Machine-learning estimates, not calculations

[ML-estimated r²SCAN+rVV10] Fm-3m Pd(110) on Pnma SrTa2O6(100) (remark: this method failed a lab check: work of separation): work of separation W_sep = 1.23 J/m²
[ML-estimated r²SCAN+rVV10] PtCoO2 (01-12)/PtGe2 (110) junction: work of separation W_sep = 1.55 J/m²
[ML-estimated r²SCAN+rVV10] Ba2BiSbO6 (11-20)/rhombohedral CuAlO2 (01-12) junction: work of separation W_sep = 0.95 J/m²
[ML-estimated r²SCAN+rVV10] Fm-3m PaN(100) on C2/c SrSiO3(100) (remark: this method failed a lab check: work of separation): work of separation W_sep = 1.02 J/m²
[ML-estimated r²SCAN+rVV10] TiAl (101)/Ta2B (101) interface (remark: this method has passed no lab check, and failed one on pairs that react): work of separation W_sep = 3.94 J/m²
[ML-estimated r²SCAN+rVV10] Ga (010)/Sc2Si2O7 (110) interface (remark: this method failed a lab check: a work of adhesion's change between two substrates): work of separation W_sep = 0.55 J/m²
[ML-estimated r²SCAN+rVV10] BaAg2 (011)/TiW (100) [bcc (100)] junction: work of separation W_sep = 1.79 J/m²
[ML-estimated r²SCAN+rVV10] Pna21 MgSiN2(100) on R-3m AgInO2(01-12): work of separation W_sep = 1.74 J/m²
[ML-estimated r²SCAN+rVV10] V (111)/Ta3AlC2 (0001) junction: work of separation W_sep = 4.75 J/m²
[ML-estimated r²SCAN+rVV10] La (111)/Li3PO4 (010) interface (remark: this method failed a lab check: a work of adhesion's change between two substrates): work of separation W_sep = 0.77 J/m²
[ML-estimated r²SCAN+rVV10] I4/mmm WSi2(110) on P4/nmm LaOF(101) (remark: this method failed a lab check: work of separation): work of separation W_sep = 1.16 J/m²
[ML-estimated r²SCAN+rVV10] Co2FeAl (111)/PrMg (111) junction: work of separation W_sep = 3.22 J/m²
[ML-estimated r²SCAN+rVV10] WC (10-10)/Pd4S (100) junction: work of separation W_sep = 3.53 J/m²
[ML-estimated r²SCAN+rVV10] NbPd3 (112)/HfSi2 (001) junction: work of separation W_sep = 3.65 J/m²
[ML-estimated r²SCAN+rVV10] P63/mmc Ti2GaN(0001) on Cmcm CaTi2O4(010): work of separation W_sep = 4.12 J/m²
[ML-estimated r²SCAN+rVV10] YIr2 (110)/TiO2 (101) (I41/amd) junction (remark: this method failed a lab check: work of separation): work of separation W_sep = 1.88 J/m²
[ML-estimated r²SCAN+rVV10] ZrTe5 (010)/CaAgP (10-10) junction (remark: this method failed a lab check: work of separation): work of separation W_sep = 0.83 J/m²
[ML-estimated r²SCAN+rVV10] Ru (10-11)/PtF4 (010) junction (remark: this method failed a lab check: work of separation): work of separation W_sep = 3.07 J/m²
[ML-estimated r²SCAN+rVV10] Pm-3m TmTl(110) on Pm-3m NdCd(110): work of separation W_sep = 2.13 J/m²
[ML-estimated r²SCAN+rVV10] Ir(001) on Bi2O3(−101) (bismite structure) (remark: this method failed a lab check: a work of adhesion's change between two substrates): work of separation W_sep = 1.61 J/m²
[ML-estimated r²SCAN+rVV10] P-6m2 LiPd(0001) on Pm-3m LaB6(111): work of separation W_sep = 2.16 J/m²
[ML-estimated r²SCAN+rVV10] Mg (10-10)/Ta2AlC (0001) junction: work of separation W_sep = 3.43 J/m²
[ML-estimated r²SCAN+rVV10] Ce (001)/BaO (110) interface (remark: this method failed a lab check: a work of adhesion's change between two substrates): work of separation W_sep = 1.6 J/m²
[ML-estimated r²SCAN+rVV10] MoGe2 (001)/Pb (100) junction: work of separation W_sep = 1.9 J/m²
[ML-estimated r²SCAN+rVV10] Be (0001)/Mo2B (101) interface (remark: this method has passed no lab check, and failed one on pairs that react): work of separation W_sep = 4.22 J/m²
[ML-estimated r²SCAN+rVV10] InPS4 (100)/CaZrO3 (010) junction: work of separation W_sep = 0.46 J/m²
[ML-estimated r²SCAN+rVV10] FeAl6 (100)/TaRuSb (110) junction (remark: this method failed a lab check: work of separation): work of separation W_sep = 2.97 J/m²
[ML-estimated r²SCAN+rVV10] P42/mnm IrO2(100) on C2/m HgCdO2(11-1) (remark: this method failed a lab check: work of separation): work of separation W_sep = 1.45 J/m²
[ML-estimated r²SCAN+rVV10] PdCoO2 (0001)/ZnSnF6 (11-20) junction (remark: this method failed a lab check: work of separation): work of separation W_sep = 1.67 J/m²
[ML-estimated r²SCAN+rVV10] V3Ge (100)/Ni (100) junction: work of separation W_sep = 5.06 J/m²
[ML-estimated r²SCAN+rVV10] ScSb (100)/Zr5Si3 (10-10) junction: work of separation W_sep = 2.29 J/m²
[ML-estimated r²SCAN+rVV10] Fm-3m Cu(111) on Fd-3m MgCu2(111): work of separation W_sep = 3.41 J/m²